## Cu2WS4(001) [I-42m]/XeF3(11-1) [P2_1/c]
ML-r²SCAN+rVV10 with HSE06 band edges results
valence offset (film less substrate): 2.69 eV